Estimates for ideal, clean interfaces

## Fd-3m LaRu2(111) on P42/mnm V8N(100)
ML-predicted r2SCAN+rVV10 results
interfacial work of separation: 3.4 J m⁻²

## P21/m Ta2Se3(10-1) on P-3m1 Pr2O2S(0001)
ML-predicted r2SCAN+rVV10 results
remark: this method failed a lab check: work of separation
interfacial work of separation: 0.5 J m⁻²

## tetragonal NbTe4(111) on an α-Ta(100) substrate
ML-predicted r2SCAN+rVV10 results
interfacial work of separation: 3.1 J m⁻²

## cubic Laves phase YRh2(110) on a rhombohedral HgIn(01-12) substrate
ML-predicted r2SCAN+rVV10 results
interfacial work of separation: 2.7 J m⁻²

## cubic Cs2TeBr6(100) on a B1 KI(100) substrate
ML-predicted r2SCAN+rVV10 results
interfacial work of separation: 0.1 J m⁻²

## cubic Nb3Ge(100) on a B2 TlCl(100) substrate
ML-predicted r2SCAN+rVV10 results
remark: this method failed a lab check: work of separation
interfacial work of separation: 1 J m⁻²

## Fm-3m Ir(111) on P-421c Pd4S(100)
ML-predicted r2SCAN+rVV10 results
interfacial work of separation: 3.7 J m⁻²

## cubic CoSi2(110) on a tetragonal Sn(110) substrate
ML-predicted r2SCAN+rVV10 results
interfacial work of separation: 1.9 J m⁻²

## tetragonal WB(001) on a monoclinic Co2Al9(001) substrate
ML-predicted r2SCAN+rVV10 results
interfacial work of separation: 4.1 J m⁻²

## Pb(111)/rock salt-structured ZrC(110) stack
ML-predicted r2SCAN+rVV10 results
remark: this method has passed no lab check, and failed one on pairs that react
interfacial work of separation: 2.2 J m⁻²

## anti-ThCr2Si2-type Gd2BiO2(001) on a tetragonal Pd4S(001) substrate
ML-predicted r2SCAN+rVV10 results
interfacial work of separation: 3.4 J m⁻²

## P-6m2 WC(10-10) on I4/mmm La2BiO2(101)
ML-predicted r2SCAN+rVV10 results
interfacial work of separation: 1.6 J m⁻²

## orthorhombic LaInO3(100) on a cubic Ge(100) substrate
ML-predicted r2SCAN+rVV10 results
interfacial work of separation: 1.2 J m⁻²

## I4/mmm MoSi2(001) on Fm-3m Mg2Si(111)
ML-predicted r2SCAN+rVV10 results
remark: this method failed a lab check: work of separation
interfacial work of separation: 1.4 J m⁻²

## CrB-type TaB(010) on a tetragonal ScPO4(110) substrate
ML-predicted r2SCAN+rVV10 results
remark: this method failed a lab check: work of separation
interfacial work of separation: 1.9 J m⁻²

## P63/mmc LiO(10-10) on R-3m Ba2NF(01-12)
ML-predicted r2SCAN+rVV10 results
interfacial work of separation: 0.7 J m⁻²